# Approximate values from a learned model for real and hypothetical materials (not simulated directly)

Calculations on GaN covered by amorphous Hf0.8Al0.2O1.38N0.35 with ML-r2SCAN with hybrid band edges (remark: a learned potential made the glass; this method failed a lab check) yield an electron tunneling barrier of 1.45 eV. With ML-r2SCAN+rVV10 with HSE06 band edges, we obtain for trigonal Cs2PtC2(10-10) covered by tetragonal MgF2(101) a ΔEv (MgF2 relative to Cs2PtC2) of -7.25 eV. Calculations on Ba3Al2O6 (I4/mmm) with ML-HSE06 yield an E_form of -2.85 eV per atom. Calculations on a-Al26Si45Te29 with ML-r2SCAN+rVV10 (remark: a learned potential made the glass) yield an E of 59 GPa. With an ML model of a dielectric-dependent hybrid + spin-orbit coupling, we obtain for the BaZrO3–BaSn0.5Zr0.5O3 heterointerface grown on BaHf0.25Ti0.75O3(001) (remark: this method failed a lab check) a ΔEv (BaZrO3 relative to BaZr0.5Sn0.5O3) of 0.18 eV. Calculations on amorphous Nb84Pb12Mo4 oxide with ML-r2SCAN+rVV10 (remark: a learned potential made the glass) yield a ΔEf of -2.72 eV per atom. Calculations on Cd-site Al (AlCd) in MgHgCd2S4 (I-42m) with ML-HSE06 (remark: further charges may be stable) yield a trap level Et − Ev (+/0) of 2.20 eV. Calculations on GaAl4As5 (Cmc21) with ML-r2SCAN+rVV10 yield a shear modulus of elasticity of 43.7 GPa.